These calculated values have been blurred a little, so none is exact.

Entry for vacancy-assisted diffusion of substitutional chromium on tantalum sites in tantalum nitride (P-6m2, No. 187, WC-type): approximate r2SCAN top of the highest hop in which the guest moves = about 1.93 eV.
Question: For tungsten mononitride (10-10) deposited on calcium metaborate (001) (remark: this method failed a lab check: a barrier's change between two metals on one substrate), what is the electron barrier in approximate r2SCAN+rVV10 with HSE06 band edges? Answer: 3.89 eV.
Turning to monolayer PtSSe stacked on monolayer Mo0.75W0.25Se2, the approximate r2SCAN+rVV10 with HSE06 band edges electron barrier from the lower sheet into the upper amounts to -0.1 eV.
Estimated segregation energy at the deepest site for the Al(vanadium) alloy at 850 K (approximate r2SCAN): about -0.40 eV.
According to approximate r2SCAN, the segregation energy (from the interior of Al0.25Ga0.75N) for substitutional Sb on the N site at the Al0.25Ga0.75N/GaN(0001) interface (2D concentration of 2.85×10¹⁴ atoms per cm²) equals about -0.47 eV.
For fluorine incorporated on the oxygen sublattice neighboring fluorine incorporated on the oxygen sublattice in alpha-quartz silica (P3_221, No. 154), the lowest energy found relative to the nearest pair (charge +2, 3.58 Å apart) expected from approximate r2SCAN is about -0.13 eV.
